crystal & symmetry & functional & result \\
\hline
zinc metatitanate (ZnTiO$_{3}$) & P1, no. 1 & ML-HSE06 hybrid DFT & electronic permittivity 4.75 \\
Ca3Si2O7 & P21 & ML-r²SCAN+U and HSE06 & electronic permittivity 2.70 \\
CrCs$_{10}$As$_{14}$O$_{4}$I$_{2}$ & P1, no. 1 & ML-r2SCAN meta-GGA & electronic permittivity by r2SCAN 3.99 \\
Bi$_{2}$AgS$_{3}$Cl & P2$_{1}$/m, no. 11 & ML-r2SCAN meta-GGA & electronic permittivity by r2SCAN 10.4 \\
GeO & Pca21 & ML-HSE06 hybrid DFT & electronic permittivity 5.18 \\
NpYNa$_{2}$K$_{4}$Si$_{4}$O$_{16}$ & P2$_{1}$, no. 4 & ML-r2SCAN meta-GGA & electronic permittivity 2.87 \\
SnZrBa$_{2}$S$_{6}$ & P-1, no. 2 & ML-r2SCAN meta-GGA & electronic permittivity by r2SCAN 7.77 \\
Cu$_{5}$Ga$_{3}$ZnO$_{8}$ & P2$_{1}$/m, no. 11 & ML-r2SCAN meta-GGA & electronic permittivity by r2SCAN 5.99 \\
In$_{4}$BAs$_{2}$PSe$_{7}$ & P1, no. 1 & ML-HSE06+D3 & electronic permittivity 8.3 \\
Ge$_{3}$Se$_{2}$O$_{4}$ & P-6m2, no. 187 & ML-HSE06 hybrid DFT & electronic permittivity 3.83 \\
Ca3Cu3Si2O10 & P-4m2 & ML-r2SCAN meta-GGA & electronic permittivity 3.88 \\
Cs2Sc2HfSe6 & C2/m & ML-HSE06 hybrid DFT & electronic permittivity 5.64 \\
CeBa$_{6}$O$_{8}$ & Fm-3m, no. 225 & ML-r2SCAN meta-GGA & electronic permittivity by r2SCAN 3.70 \\
Na2Ni2B12O21 & C2/c & ML-HSE06 hybrid DFT & electronic permittivity 2.50 \\
UGd$_{3}$K$_{5}$Br$_{5}$Cl$_{2}$O$_{5}$ & Immm, no. 71 & ML-HSE06 hybrid DFT & electronic permittivity 3.15 \\
AlSiAs & P2$_{1}$, no. 4 & ML-r2SCAN meta-GGA & electronic permittivity by r2SCAN 10.0 \\